A fitted model's guesses for materials that may not exist (not calculations):

Within ML-r²SCAN+rVV10, Re (0001) in contact with LaPO4 (010) (remark: this method failed a lab check) is found to have an ideal work of separation of 0.8 J/m2.
amorphous Si63Al37 oxide was studied in an ML model of a learned potential, where its mass density (ρ) equals 2.4 g/cm³.
CuNbNi6 (space group P3m1, trigonal) was studied in ML-DFT-r2SCAN, where its bulk modulus equals 218 GPa.
The (01-1) surface of K11RuMo6O24 (space group P1) was studied in ML-DFT-r2SCAN, where its E_surf equals 0.3 J/m2.
Mn in Mo at 500 K was studied in ML-DFT-r2SCAN, where its Gibbs free energy of grain boundary segregation equals -0.4 eV.
Al4AuBa2Ga3 (space group P-4m2, tetragonal) was studied in ML-DFT-r2SCAN, where its ωp equals 3.8 eV.
Within ML-r²SCANh, Mg7Hg8GeSi16As32 (space group I-4) is found to have a predicted bandgap of 0.3 eV.
the ZnS (110)/V3Sn interface was studied in ML-r²SCAN with HSE06 band edges (remark: this method failed a lab check), where its n-type barrier height equals 1.3 eV.
Within ML-DFT-r2SCAN, Cs2Al2Sc2O7 (space group P-3m1) (remark: without LO-TO splitting) is found to have a highest phonon wavenumber at q = 0 (without LO–TO splitting) of 887 cm-1.
BBe2Ga3O8 (space group P21/m, monoclinic) was studied in ML-DFT-r2SCAN, where its shear modulus G equals 115 GPa.
Pm-3n V3Sn(110) on Fm-3m NaBr(100), fit 2 was studied in ML-r²SCAN+rVV10 with HSE06 band edges (remark: this method failed a lab check), where its n-type barrier height equals 0.9 eV.
Within ML-r²SCAN+rVV10, C15H11NO2S (space group P-1) is found to have a formation enthalpy of -0.1 eV atom⁻¹.
ErHgSn (space group P63/mmc, hexagonal) was studied in ML-DFT-r2SCAN, where its shear modulus G equals 31 GPa.
Within ML-HSE06 + SOC, the junction between Hg0.3125Zn0.6875Se0.375Te0.625 and Al0.625Ga0.375As0.8125Sb0.1875, coherently strained to (001)-oriented In0.25Al0.75As (remark: this method failed a lab check) is found to have a CBO (second layer − the first layer) of 0.6 eV.
Within ML-r²SCAN+rVV10 with HSE06 band edges, a film of Fe3Si (110) on Sc2Te3 (001) (remark: this method failed a lab check) is found to have an n-type barrier height of 0.1 eV.
Hf2N2Sn2Ti (space group R-3m, rhombohedral) was studied in ML-DFT-r2SCAN, where its predicted bandgap equals 0.0 eV.